Machine-learning estimates for materials that may not exist.

- Cl3O6Pr3U in P6_3/m, no. 176: ML-r2SCAN+U Debye characteristic temperature from the first moment of the phonon spectrum 503 K
- WF4 in P1: ML-r2SCAN+U+rVV10 Debye characteristic temperature from the first moment of the phonon spectrum 578 K
- BaC2La4O9PdV2 in R-3c, no. 167: ML-r2SCAN Debye characteristic temperature from the first moment of the phonon spectrum 609 K
- Cu5Mg42Y28Zr5 in Fmm2, no. 42: ML-r2SCAN Debye characteristic temperature from the first moment of the phonon spectrum 294 K
- Ca2BiCrO6 in P21/c: ML-r2SCAN Debye characteristic temperature from the first moment of the phonon spectrum 617 K
- Na2CuP4O12 in C2/c: ML-r2SCAN Debye characteristic temperature from the first moment of the phonon spectrum 958 K
- Mn7ScS8 in Fm-3m: ML-r2SCAN Debye characteristic temperature from the first moment of the phonon spectrum 349 K
- CuF6Rh in P-1, no. 2: ML-r2SCAN Debye characteristic temperature from the first moment of the phonon spectrum 578 K
- AlCLi3 in Pm-3m, no. 221: ML-r2SCAN Debye characteristic temperature from the first moment of the phonon spectrum 663 K
- BaTe2 in I4/mcm: ML-r2SCAN+rVV10 Debye characteristic temperature from the first moment of the phonon spectrum 163 K
- Li3MoO3(PO4) in C2/m: ML-r2SCAN Debye characteristic temperature from the first moment of the phonon spectrum 868 K
- FeNiO12Sb4 in Cmmm, no. 65: ML-r2SCAN+U Debye characteristic temperature from the first moment of the phonon spectrum 746 K
- B4Bi8BrF3O16 in P4/mmm, no. 123: ML-r2SCAN Debye characteristic temperature from the first moment of the phonon spectrum 740 K
- MnAg4TeSe5 in I4132: ML-r2SCAN+rVV10 Debye characteristic temperature from the first moment of the phonon spectrum 210 K
- ClLaSe in Pnma, no. 62: ML-r2SCAN+rVV10 Debye characteristic temperature from the first moment of the phonon spectrum 272 K
- SSeZn2 in R3m, no. 160: ML-r2SCAN+rVV10 Debye characteristic temperature from the first moment of the phonon spectrum 354 K
- KLiGa2P8O24 in P2/c: ML-r2SCAN Debye characteristic temperature from the first moment of the phonon spectrum 1017 K
- CuH10C10As2O2I in C2, no. 5: ML-r2SCAN+rVV10 Debye characteristic temperature from the first moment of the phonon spectrum 1929 K
- BeLiScSe3 in R-3m, no. 166: ML-r2SCAN+rVV10 Debye characteristic temperature from the first moment of the phonon spectrum 402 K
- O3Pb2Ti in I4mm, no. 107: ML-r2SCAN+U Debye characteristic temperature from the first moment of the phonon spectrum 499 K
- Cs2Te2Zn in Ibam, no. 72: ML-r2SCAN Debye characteristic temperature from the first moment of the phonon spectrum 156 K
- IKO4 in I4_1/a, no. 88: ML-r2SCAN Debye characteristic temperature from the first moment of the phonon spectrum 634 K
- H2O14PdTe4 in P1, no. 1: ML-r2SCAN+rVV10 Debye characteristic temperature from the first moment of the phonon spectrum 978 K
- Zn2GeSiAs4 in I-4: ML-r2SCAN Debye characteristic temperature from the first moment of the phonon spectrum 374 K
- Ca2LaFe2GaO8 in Pm: ML-r2SCAN Debye characteristic temperature from the first moment of the phonon spectrum 616 K
- Sr3LuMnCrO8 in Amm2: ML-r2SCAN+U Debye characteristic temperature from the first moment of the phonon spectrum 619 K
- AlLi2Mo4O16Rb3 in I-42d, no. 122: ML-r2SCAN Debye characteristic temperature from the first moment of the phonon spectrum 708 K
- In2Se2Te in C2/m, no. 12: ML-r2SCAN+rVV10 Debye characteristic temperature from the first moment of the phonon spectrum 224 K
- S2Sb in C2/m, no. 12: ML-r2SCAN+rVV10 Debye characteristic temperature from the first moment of the phonon spectrum 357 K
- La5Hf2O12 in C2/m: ML-r2SCAN Debye characteristic temperature from the first moment of the phonon spectrum 529 K
- C4Ti3 in R-3m, no. 166: ML-r2SCAN Debye characteristic temperature from the first moment of the phonon spectrum 906 K
- BaLaP3Si in P2_1, no. 4: ML-r2SCAN Debye characteristic temperature from the first moment of the phonon spectrum 394 K